# A fitted model's guesses for known or invented materials (not calculations)

formula & space group & method & shear modulus of elasticity [GPa] \\
\hline
Ca10Ni29H34 & P4/mmm & ML-r²SCAN & 62 \\